## glassy Nb-Ti-O (cation ratio Nb:Ti = 53:47)
ML-r2SCAN results
remark: a learned potential made the glass
static dielectric constant: 28

## glassy Ta-B-O (cation ratio Ta:B = 61:39)
ML-r2SCAN results
remark: a learned potential made the glass
static dielectric constant: 12

## glassy Sn-Ga-Zn-In-O (cation ratio Sn:Ga:Zn:In = 48:32:11:9)
ML-r2SCAN results
remark: a learned potential made the glass
static dielectric constant: 14

## Hf-Ge-O glass (cation ratio Hf:Ge = 99:1)
ML-r2SCAN results
remark: a learned potential made the glass
static dielectric constant: 19

## glassy Si₂₄.₄B₁₅.₆O₃₆N₂₄
ML-r2SCAN results
remark: a learned potential made the glass
static dielectric constant: 4.9

## glassy Ta-Sn-O (cation ratio Ta:Sn = 91:9)
ML-r2SCAN results
remark: a learned potential made the glass
static dielectric constant: 19

## amorphous Y52Al26Ti22 oxide
ML-r2SCAN results
remark: a learned potential made the glass
static dielectric constant: 18

## glassy Al-Se (27 at.% Se, balance Al)
ML-r2SCAN results
remark: a learned potential made the glass
static dielectric constant: 12